Machine-learning estimates for real and hypothetical materials (not simulated directly):

Formula; Symmetry; System; Functional; Remark; Result
Ti₁₉C₁₆As₄; C2/m; -; ML-r2SCAN; -; predicted band gap 0.00 eV
Y-Pd-Au compound Y₃Pd₇Au₂; R3̄m; -; ML-r2SCAN; -; modulus of rigidity (G) 46.7 GPa
bilayer LuO(OH)2; -; -; ML-r²SCAN+rVV10; this method failed a lab check; work of separation W_sep 0.793 J m⁻²
C₂₆H₂₈N₆; P1̄; -; ML-DD-r²SCANH with spin-orbit coupling; -; predicted band gap 4.71 eV
CaCd₂Sb₂ (0001)/BaSnO₃ (100) interface; -; -; ML-r²SCAN+rVV10 with HSE06 band edges; -; valence band lineup (film measured from the substrate) 3.00 eV
AlH4; C2/m; -; ML-r²SCAN+rVV10; -; hole eff. mass 1.27 mₑ
uranium cobalt silver germanide U₂Co₆Ag₅Ge₄; P4̄m2; (010) surface plane; ML-RPBE; -; C adsorption energy (RPBE) 3.29 eV
ZrV₃In₈Fe₄Cu₃; I4/mmm; -; ML-r2SCAN; -; modulus of rigidity (G) 50 GPa
Fm-3m SrF2(110) on F-43m ErAuSn(110); -; -; ML-r²SCAN+rVV10; this method failed a lab check; W_sep 1.03 J m⁻²
SiO₂-Y₂O₃-B₂O₃ glass (molar ratio 61.1:24.3:14.6); -; -; ML-r²SCAN+rVV10; a learned potential made the glass; formation energy per atom -3.21 eV per atom
dihafnium nitride; Pnnm; Va_Hf× defect, hafnium-rich environment; ML-r2SCAN; -; defect formation enthalpy ΔHf 3.71 eV
Ge/In₀.₅Al₀.₅As₀.₆₂₅P₀.₃₇₅, (001) orientation, at the in-plane lattice constant of Si₀.₂₅Ge₀.₇₅; -; -; ML-HSE06 + spin-orbit coupling; this method failed a lab check; conduction band lineup (second layer measured from the first layer) 0.13 eV
GeS₃; I2₁2₁2₁; Sᵢ defect; ML-HSE06; further charges may be stable; (1+/0) thermodynamic transition level above the valence band edge 0.51 eV
HfO₂-Ta₂O₅-P₂O₅-B₂O₃ glass (molar ratio 78.8:13.3:4.2:3.6); -; -; ML-r²SCAN with HSE06's shift; "a learned potential made the glass; this method failed a lab check"; predicted Tauc optical gap 5.04 eV
Ir; Fm-3m; dilute W solute; ML-r2SCAN; -; heat of solution with respect to the pure elemental solute -1.21 eV
niobium tungsten oxide Nb₂₀WO₅₃; P4/m; (111) surface plane, from the bulk band edges; ML-r2SCAN; -; IP 7.26 eV
silver nickel scandium fluoride Ag₂NiScF₇; Imm2; vacancy-mediated silver self-diffusion, ion charge: 1, path: the easiest; ML-r²SCAN+U on a learned potential's paths; -; activation barrier for hopping 0.15 eV
Mg₂₄PN₁₅; R3̄; -; ML-r²SCANh; -; ΔEf -0.83 eV per atom
erbium magnesium sulfide Er₂MgS₄; Fd3̄m; -; ML-r2SCAN; -; optical dielectric constant 4.98
BaAg₂SiSe₄; I4̄2m; -; ML-r²SCAN+rVV10; -; ΔEf -0.91 eV per atom
PbCuSO4; P-1; -; ML-r²SCANh; -; ΔEf -1.30 eV per atom
monolayer MoSSe (S side down) on Nb2CS2; -; -; ML-r²SCAN+rVV10 with HSE06 band edges; this method failed a lab check; n-type SBH 1.20 eV
InAl3As4; P-43m; Mg on Al's site, in the growth that favours it most; ML-r²SCAN+rVV10 with HSE06 band edges; further charges may be stable; formation energy for EF in the middle of the band gap 0.16 eV
CuCa₂GdMnFeNb₂O₁₂; Cc; -; ML-r2SCAN; -; ΔEf -2.73 eV per atom
aluminum ruthenium oxide Al₂RuO₆; P4₂/mnm; (103) surface plane; ML-r2SCAN; -; workfunction 6.79 eV
SrMoO₄ (112)/YF₃ (101) interface; -; -; ML-r²SCAN+rVV10 with HSE06 band edges; -; valence band lineup (film measured from the substrate) 2.34 eV
barium hafnium titanium oxide Ba₄HfTi₃O₁₂; I4mm; vacancy-mediated oxygen self-diffusion, ion charge: -2, path: the easiest; ML-HSE06 on a learned potential's paths; -; activation barrier for hopping 0.61 eV
Mn2Ni5Al; Fmmm; -; ML-r2SCAN; -; plasma energy ħω_p 4.16 eV
AgRhMo2O8; P-3m1; -; ML-r2SCAN; -; ΔEf -1.56 eV per atom
Cs₁₄K₇Mn₈Bi₂O₃₂; Amm2; -; ML-r²SCAN+U; -; electron effective mass 13.7 mₑ
hafnium platinum oxide HfPtO₄; I4₁md; (110) surface plane; ML-r2SCAN; -; surface energy per unit area 1.65 J m⁻²
barium platinum phosphide BaPt₄P₂; P4₂/mnm; (101) surface plane; ML-RPBE; -; O adsorption energy (RPBE) 0.32 eV